According to ML-r2SCAN shifted to the HSE06 gap, Ba2U2SeO9 (space group P-1) has a photon energy hν at the 10 per micron onset of direct absorption of 4.20 eV. At the ML-r2SCAN and HSE06 level, LaGdO3 (space group Pnma) shows a highest infrared-active longitudinal optical mode frequency of 594 cm-1. At the ML-r2SCAN+rVV10 level, an Al(110) [Fm-3m]/CuGaS2(101) [I-42d] stack shows a dipole-induced potential shift at the interface of -0.64 eV. At the ML-r2SCAN meta-GGA level, Sc2NbMn5B2 (space group P4/mbm) shows a density of states at the Fermi level of 0.526 per eV per atom. At the ML-r2SCAN meta-GGA level, Rh4AuMg5 (space group P4/mmm) shows a stiffness matrix element C66 of 85.2 GPa. At the ML-r2SCAN meta-GGA level, Ba4Al2O7 (space group P21/c) shows a r2SCAN-calculated gap in the absence of spin-orbit effects of 4.51 eV. At the ML-HSE06 + spin-orbit coupling level, the In0.0625Ga0.9375As0.5625Sb0.4375/In0.3125Al0.6875As0.75P0.25 heterojunction, (001) orientation, at the in-plane lattice constant of InP shows a predicted band gap Eg of In0.0625Ga0.9375As0.5625Sb0.4375 of 0.65 eV. According to ML-r2SCAN meta-GGA, MgNiGe (space group Pnma) has a vibrational free energy F_vib at T = 50 K of 34.6 meV atom⁻¹. According to ML-r2SCAN+rVV10 shifted to the HSE06 gap, Ba2BiAlSe5 (space group Cmc21) has a birefringence value (Δn) at λ = 589 nm of 0.158. At the ML-r2SCAN meta-GGA level, Y2Si (space group P-62m) shows a stiffness matrix element C13 of 46 GPa. According to ML-r2SCAN meta-GGA, Mn2Zn5 (space group Pbam) has an atomization energy per atom of 2.08 eV/atom. At the ML-HSE06 + spin-orbit coupling level, GaAs0.0625Sb0.9375/In0.75Al0.25P on In0.375Al0.625As(001) shows a predicted band gap Eg of GaAs0.0625Sb0.9375 of 0.64 eV. At the ML-r2SCAN+rVV10 level, Rb2Hg3Br8 (space group C2/m) shows a Young's modulus (Y) of 11.5 GPa. At the ML-r2SCAN meta-GGA level, TiCo4Si3 (space group P4/mmm) shows a DOS at the Fermi level of 0.326 per eV per atom. At the ML-r2SCAN meta-GGA level, Mg3Cr9S16 (space group P-4m2) shows a saturation magnetic polarisation Js of 0.607 T. According to ML-r2SCAN meta-GGA, Ba3Pd4Ca2 (space group C2/m) has a ρλ along the worst axis of 47.8 ×10⁻¹⁶ Ω m². According to ML-r2SCAN+rVV10 shifted to the HSE06 gap, KCaTaS4 (space group P21/m) has a zero-frequency electronic birefringence Δn(0) of 0.077. At the ML-r2SCAN meta-GGA level, Ca2Mg3S5 (space group Cmmm) shows a highest phonon frequency ω_max of 391 cm-1. At the ML-r2SCAN meta-GGA level, CaMgZn4 (space group F-43m) shows an interband contribution to ε2 at 5 eV of 2.97. According to ML-r2SCAN+rVV10, Rb2CuCl5 (space group I4mm) has a me* (∥ ab) of 3.7 m0. According to ML-r2SCAN meta-GGA, La3Au8Ge3 (space group Immm) has a perceptual lightness L* of 80.3. At the ML-r2SCAN meta-GGA level, Sr3LaZn2 (space group P4/mmm) shows a VLT (10 nm film) of 40.1 %. At the ML-DD-RSH-CAM level, Ta_Pb in TlPbBr2Cl (space group Cmcm) (remark: further charges may be stable) shows a (0/+) defect level below the bottom of the conduction band of 1.46 eV. According to ML-r2SCAN meta-GGA, K3PbNb4O12 (space group Im-3m) has a volumetric mass density of 5.70 g/cm^3. At the ML-r2SCAN+rVV10 level, Ba35Hg5Te4Se28S8 (space group P-1) shows a theoretical minimum κL of 0.381 W m-1 K-1. At the ML-r2SCAN meta-GGA level, HfNi2B2 (space group Fddd) shows a reflectance (λ = 550 nm) of 50.7 %. At the ML-r2SCAN meta-GGA level, RhAuZn2 (space group I4/mmm) shows a volumetric mass density of 12.6 g/cm^3. At the ML-r2SCAN meta-GGA level, Ga3ZrO6 (space group C2/m) shows an optical birefringence of 0.127. At the ML-r2SCAN meta-GGA level, Zr3Ir4 (space group I4/mmm) shows an interband contribution to ε2 at 0.75 eV of 48.7. According to ML-r2SCAN meta-GGA, Cu2SiGeAs2Se2 (space group C2/m) has an average interband dielectric loss factor ε″ over the 800–2500 nm band of 5.0. At the ML-r2SCAN+rVV10 shifted to the HSE06 gap level, CuCd5H12 (space group C2/m) shows a direct absorption coefficient at 589 nm of 0.0 per μm. At the ML-r2SCAN+rVV10 level, a Rh(001) coating on Ca-terminated CaTiO3(010) (remark: this method failed a lab check) shows a work of adhesion (lesser of the work of separation and twice the metal surface energy) of 1.37 J m-2.